Surrogate-model predictions for known or invented materials:

1. SrMoO4 (101) (space group No. 88), from the bulk band edges: ML-r2SCAN E_vac − E_VBM 6.19 eV